These calculated values have been blurred a little, so none is exact.

Result for a N–N defect pair (N_i–N_i) in 4H-SiC (remark: the host may rearrange around N_i–N_i(+2)), approximate DFT-r2SCAN level, metastable transition level above valence band (+2/+1): about 1.2 eV.
In approximate DFT-r2SCAN, the segregation energy (from the interior of GaAs) associated with Zn in place of Ga or In at the interface of In0.25Ga0.75As on GaAs(001) (1.56×10¹⁴ per cm²) is about -0.1 eV.
Approximate PBE0 | Y on La's site next to a vacancy of O in hexagonal La2O3 (P-3m1) | metastable transition level above valence band (0/-1) | about 5.35 eV
The approximate PBE0 result for the transition level above valence band (+2/+1) of an O–Mg defect pair (O_i–Mg_Zn) in InGaZnO4 (P2/m, ordered alloy phase) is 0.7 eV.
The binding energy (positive if they attract) (Ga_Zr(0) + Sc_Zr(0) → Ga_Zr–Sc_Zr(0)) that approximate PBE0 assigns to a Sc–Ga defect pair (Sc_Zr–Ga_Zr) in monoclinic ZrO2 (remark: the host may rearrange around Ga_Zr–Sc_Zr(0)) is about 1.74 eV.
With approximate DFT-r2SCAN, the segregation energy per defect for a (11-24) grain boundary in ruthenium doped interstitially with sulfur at position 2 is -1.66 eV.
Evaluating the valence offset (film less substrate) for R-3m Bi2Te3(0001) on Fm-3m LaN(100) with approximate r²SCAN+rVV10 with HSE06 band edges gives about -0.36 eV.
This section concerns interstitial P (P_i) diffusion in monoclinic HfO2 (P21/c, q=+5), whose migration barrier (within the (1 0 0) plane) in approximate DFT-HSE06 is about 3.00 eV.
The approximate DFT-r2SCAN value of the metastable transition level above valence band (+1/0) for an In–C defect pair (In_Ga–C_O) in monoclinic Ga2O3 is about 1.70 eV.
The table lists the approximate r²SCAN+rVV10 with HSE06 band edges valence offset (film less substrate) for a Fm-3m HfO2(110)/Fm-3m Na2Te(110) stack as -1.4 eV.
Entry for an O–O defect pair (O_i–O_i) in monoclinic ZrO2 (remark: O_i–O_i(0) is lower with its parts further apart): approximate DFT-HSE06 binding energy (positive if they attract) (between neutral defects) = 0.3 eV.
Within the approximate DFT-HSE06 approximation, the metastable transition level below conduction band (0/-1) for a Si–Mg defect pair (Si_Hf–Mg_Hf) in o-HfO2 (Pca21) (remark: the host may rearrange around Mg_Hf–Si_Hf(0)) takes the value about 4.24 eV.
The approximate DFT-HSE06 data give the migration barrier (in all three dimensions) for interstitial N (N_i) diffusion in diamond-cubic Ge (Fd-3m, q=+1) (remark: The final single points moved r2SCAN's barrier by -0.13 eV, so it depends on the k-points, or on which electronic state a run finds) as about 1.11 eV.
At the approximate DFT-r2SCAN level, the segregation energy (from the interior of Si0.5Ge0.5) for S in place of Ge or Si at the interface of Si0.5Ge0.5 on Si(111) (1.95×10¹⁴ per cm²) (remark: the alloy is an ordered stand-in) is about -0.17 eV.
System: a Pm-3m LiTl(110)/P3121 Se(10-10) junction (remark: this method failed a lab check: work of separation); functional: approximate r²SCAN+rVV10; work of separation: about 1.77 J/m².
If approximate r²SCAN+rVV10 with HSE06 band edges is used for a P212121 Ag2GeO3(001)/Pm-3m CsCl(110) stack, the resulting conduction offset (film less substrate) is about -3.1 eV.
For a Σ11(332) grain boundary in Mo with O in hole 2 and O in hole 3 and O for its roomy atom, we find the approximate r²SCAN (Ansatz, relaxing) segregation energy per defect to be -2.1 eV.
